These calculated values have been blurred a little, so none is exact

{"formula": "m-HfO2", "case": "complex formed by substitutional Sr on the Hf site and substitutional Al on the Hf site", "xc": "approximate HSE06", "binding energy of the complex (positive means attraction) for Al_Hf^-1 + Sr_Hf^-2 ⇌ (Al_Hf–Sr_Hf)^-3 [eV]": 0.3}
{"formula": "wurtzite GaN", "case": "nitrogen–gallium divacancy", "xc": "approximate HSE06", "binding energy of the complex (positive means attraction) for v_Ga^+1 + v_N^+2 ⇌ (v_Ga–v_N)^+3 [eV]": 1.96}
{"formula": "4H-SiC", "case": "complex formed by a Si vacancy defect and substitutional F on the C site", "xc": "approximate HSE06", "remark": "v_Si can rearrange into a lower defect", "binding energy of the complex (positive means attraction) for neutral pair from neutral constituents [eV]": 5.93}